LiCN [Pmmn, orthorhombic] was studied in ML-HSE, where its predicted VBM–CBM gap equals 7.00 eV.

Within ML-HSE, AgCu₂VO₄ [C2/c, monoclinic] is found to have a predicted VBM–CBM gap of 2.19 eV.